# Values estimated by a neural network for real and hypothetical materials

Formula & Symmetry & Method & Result \\
\hline
Sc3Hg2As5P2 & P3m1 & ML-r²SCAN & estimated E_g 0.00 eV \\
VZn4Si & C2/m & ML-r²SCAN & B_0 108 GPa \\